Estimates, from a fitted model

ML-estimated shear modulus [GPa]:
Mg0.828Co0.092Ga2O4: 90
Zn2CO4: 33
As2CaCdSr: 31
CaTi2F10: 24
Ru0.9Re0.1S1.9: 120
Na3Y3Te2F20: 18
Rb3AsS3O: 7.5
P6CuSiC4: 9
CrGa2: 46
Cs2Se: 5.8
triclinic K2FeV4H12C2O14 (P-1, no. 2): 21
Al3Si: 32
Yb3Pr10Cr3Si20: 59
Au0.9Rh0.1: 32
Ni3.04B0.088Al0.792Ta0.08: 80
Zr6SiBC4: 140